Surrogate-model predictions

estimated HSE06 predicts that a sodium–copper defect pair (Na(i)–Cu(i)) in alpha-GaN has a binding energy (positive = bound) for Fermi energy at the valence band edge of -0.73 eV.